Estimates for ideal, clean interfaces

Within ML-r2SCAN+rVV10, the Be(0001) [P63/mmc]/SrGa2Te4(010) [Cccm] interface (remark: this method failed a lab check: work of separation) is found to have a work of interfacial separation of 0.49 J m⁻².
Within ML-r2SCAN+rVV10, the IrGe4(10-11) [P3121]/CsBr(100) [Pm-3m] interface (remark: this method failed a lab check: work of separation) is found to have a work of interfacial separation of 0.27 J m⁻².